crystal	symmetry	case	theory	surface energy σ [J/m²]
Hf2ScY2Ge4	P2_1/c	(001) slab	ML-r2SCAN	1.46
SnPtMn	P6_3/mmc	(0001) slab	ML-r2SCAN	0.86
HfBaNaAsO6	P2_1/m	(11-1) slab	ML-r2SCAN	0.99
PdCu2Tb	Fm-3m	(111) slab	ML-r²SCAN+rVV10	1.45
Rb3SiTe3	C2/m	(110) slab	ML-r2SCAN	0.21
Ni17Fe3Ge4	P-62m	(10-11) slab	ML-r2SCAN	2.02
SnGe5Si	C2	(114) slab	ML-r2SCAN	1.07
Pt15PdMg4	P4/mmm	(221) slab	ML-r2SCAN	1.79
Ni5CeAs	P4/mmm	(001) slab	ML-r2SCAN	1.13
Sc5Ag6	P6_3/mcm	(10-10) slab	ML-r2SCAN	1.25
Ga4Fe10Nb5Ge	I4/m	(210) slab	ML-r2SCAN	2.35
U8TiSi2Tc	Pmmm	(011) slab	ML-r²SCAN+rVV10	2.26